Values estimated by a neural network for known or invented materials (not simulated directly)

ML-HSE06 hybrid DFT run on In2O7Ru2 (space group Fd-3m) finished: ε_inf = 6.6
ML-HSE06 hybrid DFT run on Ca2O12VW2Y (space group I41/a) finished: ε_inf = 3.7